Subject: Fe0.8Co1.2O3 ML-estimated bandgap
Hi, the value is 2.11 electron-volts.